A fitted model's guesses (not simulated directly).

Compound  Space group  System  Theory  Remark  Result
intermetallic ScMo$_{2}$Al  No. 99  -  ML-DFT-r2SCAN  -  estimated band-gap energy 0.0 eV
amorphous SiO$_{2}$/HfO$_{2}$ gate stack with 3.6×10¹⁴ cations/cm² in its TeO_x dipole layer  -  -  ML-DFT-r2SCAN  a learned potential made the glass; this method failed a lab check; the HfO2 is largely crystalline  threshold voltage shift -0.91 V
LaSi on ZnO(000-1)  -  -  ML-r2SCAN with HSE06 band edges  this method failed a lab check  n-type SBH -0.1 eV
GaSb$_{0.6875}$As$_{0.3125}$/Ga$_{0.1875}$In$_{0.8125}$P interface, (001) orientation, at the in-plane lattice constant of InP  -  -  ML-HSE06+SOC  this method failed a lab check  electron barrier from GaAs$_{0.3125}$Sb$_{0.6875}$ into In$_{0.8125}$Ga$_{0.1875}$P -0.2 eV
tantalum nickel germanide (Ta$_{2}$NiGe$_{3}$)  No. 166  -  ML-r2SCAN, from the Fermi surface  -  average plasma frequency 3.2 eV
(NH$_{4}$)$_{2}$Bi$_{2}$B$_{2}$P$_{4}$O$_{16}$(OH)$_{2}$  No. 2  -  ML-DFT-HSE06  -  estimated band-gap energy 5.9 eV
barium zirconium sulfide (Ba$_{3}$Zr$_{2}$S$_{7}$)  No. 62  N incorporated on the S sublattice (N$_\text{S}$)  ML-DFT-HSE06  further charges may be stable  E(0/-1) - E$_{VBM}$ 0.6 eV
BaCa6Bi2SiO6  Cmcm  -  ML-DFT-r2SCAN  without LO-TO splitting  maximum zone-center phonon frequency (no LO-TO splitting) 797 cm-1
BeSiSb$_{2}$  No. 122  -  ML-DFT-HSE06  -  estimated band-gap energy 1.0 eV
Ga (010)/1L-GaTe junction  -  -  ML-r2SCAN+rVV10 with HSE06 band edges  this method failed a lab check  n-type SBH 0.7 eV
a-Al$_{2}$O$_{3}$–CaRe interface  -  -  ML-DFT-r2SCAN  a learned potential made the glass; this method failed a lab check  metal gate effective work function 3.3 eV
bismuth zinc chromium oxide (BiZnCrO$_{5}$)  No. 14  -  ML-r2SCAN+U  -  effective mass (holes) 5 mₑ
zinc gallium tin sulfide (ZnGaSn$_{2}$S$_{5}$)  No. 36  -  ML-r2SCAN+rVV10  -  E$_{f}$ -0.6 eV/atom
Gd/In$_{2}$AsP (110) contact  -  -  ML-r2SCAN with HSE06 band edges  this method failed a lab check; 4f levels left out  n-type SBH -0.1 eV
radium lanthanum zinc oxide (RaLa$_{2}$ZnO$_{5}$)  No. 140  -  ML-DFT-r2SCAN  -  E$_{f}$ -3.0 eV/atom
calcium lanthanum arsenide (Ca$_{3}$LaAs$_{3}$)  No. 198  at 300 K  ML-DFT-r2SCAN  -  isotope-pure lattice thermal conductivity (LTC) 1.7 W/m·K